Machine-learning estimates, not calculations

P4/mmm TiAl(101) on P213 CoSi(110) | ML-estimated r2SCAN+rVV10 | work of separation 3.2 J m-2
F$\bar{4}$3m NdPdBi(100) with an I4$_{1}$/amd Zr$_{9}$S$_{2}$(001) overlayer | ML-estimated r2SCAN+rVV10 (remark: this method failed a lab check: work of separation) | work of separation 2.6 J m-2
P6$_{3}$/mmc Hf(10$\bar{1}$1) with a P6$_{3}$/mmc Ti$_{3}$SiC$_{2}$(10$\bar{1}$2) overlayer | ML-estimated r2SCAN+rVV10 | work of separation 4.1 J m-2
I4/mmm Sr$_{2}$TiO$_{4}$(001) with a P6$_{3}$/mmc PtSn(10$\bar{1}$1) overlayer | ML-estimated r2SCAN+rVV10 (remark: this method failed a lab check: work of separation) | work of separation 1.2 J m-2
F$\bar{4}$3m GaP(110) with a Pnma HfSi(110) overlayer | ML-estimated r2SCAN+rVV10 (remark: this method failed a lab check: work of separation) | work of separation 1.7 J m-2
P63/mmc Mg(0001) on I-42m Cu2CdGeSe4(103) | ML-estimated r2SCAN+rVV10 (remark: this method failed a lab check: work of separation) | work of separation 1 J m-2
Fm$\bar{3}$m LiF(100) with a P$\bar{3}$m1 NiTe$_{2}$(0001) overlayer | ML-estimated r2SCAN+rVV10 (remark: this method failed a lab check: work of separation) | work of separation 0.2 J m-2
I4/mmm NbGa$_{3}$(112) with a P6$_{3}$/mmc Ti$_{3}$SiC$_{2}$(0001) overlayer | ML-estimated r2SCAN+rVV10 | work of separation 3.9 J m-2
Fd$\bar{3}$m Si(100) with a P2$_{1}$/m ZrTe$_{3}$(001) overlayer | ML-estimated r2SCAN+rVV10 (remark: this method failed a lab check: work of separation) | work of separation 1 J m-2
I$\bar{4}$2m Cu$_{2}$ZnGeSe$_{4}$(001) with a P4/nmm SrHCl(001) overlayer | ML-estimated r2SCAN+rVV10 | work of separation 0.4 J m-2
Pm$\bar{3}$m LaZn(110) with an I4/mmm ZrH$_{2}$(112) overlayer | ML-estimated r2SCAN+rVV10 | work of separation 1.8 J m-2
R-3m Bi(0001) on Pnnm PtGe2(010) | ML-estimated r2SCAN+rVV10 | work of separation 0.7 J m-2
I4$_{1}$/amd WB(001) with a P6$_{3}$/mmc Ti$_{3}$SiC$_{2}$(0001) overlayer | ML-estimated r2SCAN+rVV10 | work of separation 5.3 J m-2
P6$_{3}$/mmc GaS(0001) with a Pm$\bar{3}$m TbHg(111) overlayer | ML-estimated r2SCAN+rVV10 (remark: this method failed a lab check: work of separation) | work of separation 1.3 J m-2
P63/mcm Zr5Si3(10-10) on Fd-3m LaRh2(110) | ML-estimated r2SCAN+rVV10 | work of separation 4.6 J m-2
Fddd Ag$_{2}$SeO$_{4}$(011) with an I$\bar{4}$2d ZnCN$_{2}$(110) overlayer | ML-estimated r2SCAN+rVV10 | work of separation 0.8 J m-2
P4/mbm V3B2(110) on Pm-3m MgPd(100) | ML-estimated r2SCAN+rVV10 | work of separation 4.1 J m-2
R$\bar{3}$m RbSmO$_{2}$(0001) with a Fd$\bar{3}$m LiZn(100) overlayer | ML-estimated r2SCAN+rVV10 (remark: this method failed a lab check: work of separation) | work of separation 0.3 J m-2
P4$_{2}$/mnm Bi$_{2}$MgO$_{6}$(110) with a Fm$\bar{3}$m Co$_{2}$FeAl(110) overlayer | ML-estimated r2SCAN+rVV10 (remark: this method failed a lab check: work of separation) | work of separation 4.9 J m-2
Fm-3m Th(110) on Cmcm TiSi2(021) | ML-estimated r2SCAN+rVV10 | work of separation 2.9 J m-2
Pbcn W$_{2}$C(101) with a P6$_{3}$/mmc NbSe$_{2}$(0001) overlayer | ML-estimated r2SCAN+rVV10 | work of separation 2.5 J m-2
I4/mcm Pt3Ge(101) on P3221 SiO2(10-10) | ML-estimated r2SCAN+rVV10 (remark: this method failed a lab check: work of separation) | work of separation 2.1 J m-2
F-43m LiAlGe(110) on I-42d CuInSe2(110) | ML-estimated r2SCAN+rVV10 | work of separation 1.5 J m-2
Cmcm Fe3Al2Si4(010) on R3m GeTe(11-20) | ML-estimated r2SCAN+rVV10 (remark: this method failed a lab check: work of separation) | work of separation 1.7 J m-2
Fm$\bar{3}$m DyH$_{2}$(111) with a P6$_{3}$/mmc Co(0001) overlayer | ML-estimated r2SCAN+rVV10 | work of separation 2.4 J m-2
P6$_{3}$/mmc Zr$_{2}$InN(0001) with a P6/mmm YCo$_{5}$(10$\bar{1}$0) overlayer | ML-estimated r2SCAN+rVV10 | work of separation 4.7 J m-2
Zn(0001) on SrO-ended SrTiO3(001) (cubic perovskite structure) | ML-estimated r2SCAN+rVV10 (remark: this method failed a lab check: a work of adhesion's change between two substrates) | work of separation 0.7 J m-2
Fm-3m VN(100) on I41md NbAs(101) | ML-estimated r2SCAN+rVV10 | work of separation 1.5 J m-2
Pnma Sb$_{2}$Se$_{3}$(101) with a P$\bar{3}$m1 BaMg$_{2}$Sb$_{2}$(0001) overlayer | ML-estimated r2SCAN+rVV10 | work of separation 0.4 J m-2
P6/mmm MgB2(10-11) on Pnnm PtGe2(101) | ML-estimated r2SCAN+rVV10 | work of separation 2.4 J m-2
Pmmn Cu$_{3}$Al(021) with a Pm$\bar{3}$m CoAl(111) overlayer | ML-estimated r2SCAN+rVV10 | work of separation 3.8 J m-2
Cmcm Hf$_{3}$AlN(010) with an I$\bar{4}$ Ni$_{3}$P(101) overlayer | ML-estimated r2SCAN+rVV10 | work of separation 4.7 J m-2